* Cs2BaMn(PO4)2 (P-3m1): ML-r2SCAN+U shifted to the HSE06 gap refractive index for 589 nm light polarised parallel to the c-axis 1.71
* PbMgCuO4 (Imma): ML-r2SCAN+U shifted to the HSE06 gap refractive index for 589 nm light polarised parallel to the c-axis 2.18
* NaSr3Li3CaI12 (P2): ML-r2SCAN shifted to the HSE06 gap with spin–orbit coupling refractive index for 589 nm light polarised parallel to the c-axis 1.94
* ZrSc3Li3S8 (No. 166): ML-r2SCAN+rVV10 shifted to the HSE06 gap refractive index for 589 nm light polarised parallel to the c-axis 2.52